A fitted model's guesses for materials that may not exist (not calculations):

Formula, Symmetry, Method, Remark, Estimated band gap [eV]
RhAsSe, Pca21, ML-QSGW, -, 1.54
CaAg2SiSe4, I222, ML-DFT-HSE06, -, 0.77
Er2FeH6, "I4/mmm, No. 139", ML-DFT-HSE06, 4f levels left out, 0.85
Na7Ga2Sb5, P21/m, ML-evGW0, -, 0.99
KCO2N5, "Cc, No. 9", ML-DFT-HSE06, -, 4.23
Ca5Ru3O3F20, "P63/m, No. 176", ML-DFT-HSE06, -, 2.60
C12Li14FNO2S, "P-1, No. 2", ML-DFT-HSE06, -, 2.52
Ba3CaLa4In4O16, "P-3, No. 147", ML-DFT-HSE06, -, 4.20
ZrZn4Si2O10, "P41212, No. 92", ML-DFT-HSE06, -, 4.89
Rb3GaSe3, C2/m, ML-DFT-HSE06, -, 3.06
Ca4ThW3O12, "P-1, No. 2", ML-DFT-HSE06, -, 1.15
Al5N4, Pa-3, ML-DFT-HSE06, -, 0.00
AgCuMn4Se8, "F-43m, No. 216", ML-DFT-HSE06, -, 0.00
Ba2SrSc2O6, I4/mmm, ML-DFT-HSE06, -, 3.89
Y6Cu3Te4S8, Cmmm, ML-DFT-HSE06, -, 0.00
Zn3CrGaCu2Ge2O12, P4122, ML-DFT-HSE06, -, 3.16
NaSr2ReO6, "P3m1, No. 156", ML-DFT-HSE06, -, 3.47
KMg2AlTe4, "Pnma, No. 62", ML-DFT-HSE06, -, 2.91
Sr2La2MgTiO8, "Cmmm, No. 65", ML-DFT-HSE06, -, 3.92
RbTlSr2I6, "R3, No. 146", ML-DFT-HSE06, -, 4.53
Ca2Si3O8, "C2/m, No. 12", ML-evGW0, -, 8.21
MgAlBO4, "P1, No. 1", ML-DD-r2SCANH with spin-orbit coupling, -, 9.21
KAg(BrO2)2, "Fdd2, No. 43", ML-DFT-HSE06, -, 2.96
PdAs2, "C2/c, No. 15", ML-HSEsol, -, 0.61
Y7GaTe5, "Cmcm, No. 63", ML-DFT-HSE06, -, 0.00
Sc3SnGe2Au3, "P3m1, No. 156", ML-DFT-HSE06, -, 0.08
ScMg3Bi3, "Pban, No. 50", ML-DFT-HSE06, -, 0.47
Cs2NaLaP2, "Ibam, No. 72", ML-DFT-HSE06, -, 1.87
CaLa2Ta6Pt7O24, "R-3, No. 148", ML-DFT-HSE06, -, 1.18
Li4Si3H6RuPtF2, P-1, ML-HSE06 with spin-orbit coupling, -, 1.57
SrCe2TaN5, I4/mcm, ML-DFT-HSE06, -, 1.89
K2AgTaTe2Se2, "Fdd2, No. 43", ML-DFT-HSE06, -, 2.26